{"compound": "CsHg₃Cd₃GeAs₃Se₁₂", "space_group": "#146", "system": "temperature: 300", "method": "ML-r2SCAN+rVV10", "mean κ_lat at 300 K with no phonon–isotope scattering (r2SCAN phonon BTE) [W/(m·K)]": 0.29}